# Output of a DFT surrogate for materials that may not exist

## SrN2O6(100) on an Ag3MoS4(100) (P-43m) substrate
ML-r2SCAN+rVV10 with HSE06 band edges results
valence-band offset (SrN2O6 minus Ag3MoS4): -4.24 eV

## YScO3(001) on a LaInO3(100) substrate
ML-r2SCAN+rVV10 with HSE06 band edges results
valence-band offset (YScO3 minus LaInO3): 0.01 eV

## cubic GeTe(111) on an InP(111)A substrate, lattice match 3
ML-r2SCAN+rVV10 with HSE06 band edges results
valence-band offset (GeTe minus InP): 0.94 eV

## I41/amd HfSiO4(110) on Ia-3 Y2O3(110)
ML-r2SCAN+rVV10 with HSE06 band edges results
valence-band offset (HfSiO4 minus Y2O3): -1.00 eV

## cubic ZnS(110) on an AlInP2(112) [zincblende (110)] substrate
ML-r2SCAN+rVV10 with HSE06 band edges results
valence-band offset (ZnS minus AlInP2): -0.92 eV

## ZnAl2O4(100) on a CaSe(100) substrate
ML-r2SCAN+rVV10 with HSE06 band edges results
valence-band offset (ZnAl2O4 minus CaSe): -2.62 eV

## SrF2(110) on a Mg2Sn(111) substrate
ML-r2SCAN+rVV10 with HSE06 band edges results
valence-band offset (SrF2 minus Mg2Sn): -7.25 eV

## 4H SiC(10-10) on a CuAlSe2(110) substrate
ML-r2SCAN+rVV10 with HSE06 band edges results
valence-band offset (SiC minus CuAlSe2): -0.47 eV